Surrogate-model predictions

estimated r²SCAN+rVV10 gives lithium tantalate (101̄0) covered by barium(110) (remark: this method failed a lab check: a work of adhesion's change between two substrates) a reversible work per unit area to separate the interface into two free surfaces of 1.23 J m-2.
estimated r²SCAN+rVV10 predicts that Zr₅Te₄(100) on an AuZn(111) substrate has a work per unit area to separate the interface into two free surfaces of 1.28 J m-2.
estimated r²SCAN+rVV10 gives Ti₃O(0001) on a HoHg(111) substrate a work per unit area to separate the interface into two free surfaces of 3.15 J m-2.
estimated r²SCAN+rVV10 predicts that strontium(0001) on a nickel arsenide (101̄0) substrate has a work per unit area to separate the interface into two free surfaces of 2.26 J m-2.
estimated r²SCAN+rVV10 predicts that copper indium telluride (110) on a HfPdSn(110) substrate has a work per unit area to separate the interface into two free surfaces of 2.06 J m-2.
estimated r²SCAN+rVV10 predicts that zinc selenide (110) on a rhombohedral copper aluminum oxide (011̄2) substrate has a work per unit area to separate the interface into two free surfaces of 0.4 J m-2.
estimated r²SCAN+rVV10 gives Fm-3m Th(100) on P63/mmc Zr(0001) a work per unit area to separate the interface into two free surfaces of 2.65 J m-2.
estimated r²SCAN+rVV10 gives HoTl(100) on a gadolinium titanate (100) substrate (remark: this method failed a lab check: work of separation) a work per unit area to separate the interface into two free surfaces of 2.47 J m-2.
estimated r²SCAN+rVV10 gives PdCu₃(100) on a Hf₃Si₂(100) substrate a work per unit area to separate the interface into two free surfaces of 4.13 J m-2.
estimated r²SCAN+rVV10 gives monoclinic molybdenum ditelluride (001) on a sodium iodide (110) substrate (remark: this method failed a lab check: work of separation) a work per unit area to separate the interface into two free surfaces of 0.22 J m-2.
estimated r²SCAN+rVV10 gives P21/c MoO2(100) on C2/c Pd5B2(100) a work per unit area to separate the interface into two free surfaces of 2.06 J m-2.
estimated r²SCAN+rVV10 gives trinickel silicide (100) on a magnesium indium sulfide (100) substrate (remark: this method failed a lab check: work of separation) a work per unit area to separate the interface into two free surfaces of 2.51 J m-2.